| Crystal | Space group | Case | Method | Change in net magnetic moment [μ_B] |
|---|---|---|---|---|
| La$_{2}$ZnBO$_{6}$ | P2$_{1}$/c, No. 14 | neutral vacant oxygen site, O-rich chemical potentials | ML-r2SCAN meta-GGA | -0.38 |
| Ag$_{2}$Al$_{3}$ intermetallic | P$\bar{3}$m1, No. 164 | neutral vacant aluminum site, Al-rich chemical potentials | ML-r2SCAN meta-GGA | 0.00 |
| MnO2 | P42/mnm | neutral Mn vacancy, Mn-rich | ML-r2SCAN meta-GGA | 3.20 |
| MgCo$_{2}$In intermetallic | Pmma, No. 51 | neutral vacant indium site, In-rich chemical potentials | ML-r2SCAN meta-GGA | 0.60 |
| TiB2 | P6/mmm | neutral B vacancy, B-rich | ML-r2SCAN meta-GGA | -0.01 |
| Sr$_{3}$TiZn$_{3}$Co$_{2}$Ru$_{4}$Rh$_{2}$ | I$\bar{4}$m2, No. 119 | neutral vacant cobalt site, Co-rich chemical potentials | ML-r2SCAN meta-GGA | 1.58 |
| Zn5TeO4 | I-4m2 | neutral O vacancy, O-rich | ML-r2SCAN meta-GGA | 0.00 |
| Ba$_{2}$Ra$_{3}$Ga$_{10}$O$_{20}$ (barium radium gallium oxide) | Cmc2$_{1}$, No. 36 | neutral vacant oxygen site, O-rich chemical potentials | ML-r2SCAN meta-GGA | 0.00 |
| Rb3As4 | Fdd2 | neutral As vacancy, As-rich | ML-r2SCAN+rVV10 | 0.99 |
| LaFeSb$_{3}$ (lanthanum iron antimonide) | P$\bar{1}$, No. 2 | neutral vacant antimony site, Sb-rich chemical potentials | ML-r2SCAN meta-GGA | 0.30 |
| Ta$_{14}$Zn$_{3}$In$_{3}$O$_{38}$ (tantalum zinc indium oxide) | P3$_{2}$, No. 145 | neutral vacant oxygen site, O-rich chemical potentials | ML-r2SCAN meta-GGA | 0.00 |
| Ba$_{6}$ZrS$_{8}$ (barium zirconium sulfide) | Fm$\bar{3}$m, No. 225 | neutral vacant barium site, Ba-rich chemical potentials | ML-r2SCAN+rVV10 | 0.69 |
| Ru$_{2}$Si (ruthenium silicide) | Pnma, No. 62 | neutral vacant silicon site, Si-rich chemical potentials | ML-r2SCAN meta-GGA | 0.01 |
| Ta$_{6}$GeBi | P4/nmm, No. 129 | neutral vacant germanium site, Ge-rich chemical potentials | ML-r2SCAN+rVV10 | 0.00 |
| Cu$_{3}$Zn intermetallic | Pm$\bar{3}$m, No. 221 | neutral vacant zinc site, Zn-rich chemical potentials | ML-r2SCAN meta-GGA | -0.01 |
| tribasic sodium phosphate (Na$_{3}$PO$_{4}$) | P$\bar{4}$3n, No. 218 | neutral vacant oxygen site, O-rich chemical potentials | ML-r2SCAN meta-GGA | 0.01 |
| Cu(PF$_{6}$)F | P$\bar{1}$, No. 2 | neutral vacant fluorine site, F-rich chemical potentials | ML-r2SCAN meta-GGA | 0.90 |
| ScLi$_{2}$Si$_{2}$ (scandium lithium silicide) | I4/mmm, No. 139 | neutral vacant lithium site, Li-rich chemical potentials | ML-r2SCAN meta-GGA | 0.00 |
| CaIrIn4 | Pmma | neutral Ca vacancy, Ca-rich | ML-r2SCAN meta-GGA | 0.01 |
| ZrMoMn intermetallic | Imma, No. 74 | neutral vacant molybdenum site, Mo-rich chemical potentials | ML-r2SCAN meta-GGA | 0.36 |
| Co$_{3}$HfIr$_{2}$O$_{9}$ (cobalt hafnium iridium oxide) | P$\bar{3}$m1, No. 164 | neutral vacant oxygen site, O-rich chemical potentials | ML-r2SCAN meta-GGA | 0.02 |
| yttrium oxyborate (Y$_{3}$BO$_{6}$) | Cmc2$_{1}$, No. 36 | neutral vacant boron site, B-rich chemical potentials | ML-r2SCAN meta-GGA | 1.01 |
| Cr$_{2}$VSe$_{6}$ (chromium vanadium selenide) | C2/m, No. 12 | neutral vacant selenium site, Se-rich chemical potentials | ML-r2SCAN+rVV10 | 1.57 |
| Gd3Cu4Ge2 | P-62m | neutral Cu vacancy, Cu-rich | ML-r2SCAN meta-GGA | 0.11 |